Estimates, from a fitted model

# ML-estimated band gap [eV]; ML-estimated compression modulus [GPa]; ML-estimated Debye temperature Θ_D [K]; ML-estimated mean atomic volume [Å³]
Si0.05Ge0.95Se: 1.23 35.0 220 23.4
SrGa2SiS6: 3.64 45.9 298 22.0
Sn0.9Ca0.1Se: 0.81 39.9 203 27.1
Er3GeS7Ag: 2.50 73 275 20.5
Sr3Co2Tl2S2O5: 1.29 68 245 17.25
Ca2Br2O: 5.80 34.2 233 24.1
Sn2ZrS4: 1.21 33.5 229 24.1
Na0.7YbAg0.3Se2: 1.41 51 203 24.2
LuAgTeS: 1.68 55 185 25.0
CoO6NbSr2: 1.82 164 498 12.08
In3As1.25P1.75: 0.93 64 272 26.3
Hg0.31Zn0.69Te: 1.12 46.8 187 29.5
AlAgHg2S4: 1.66 58 193 23.0
orthorhombic Rb4Sn(BaI4)3 (space group Pnma, no. 62): 2.99 12.4 111 46.7
MnTl2P2S4.5O0.5: 2.12 27.2 177 23.5
MnIn2Se2S2: 2.07 40.2 204 25.9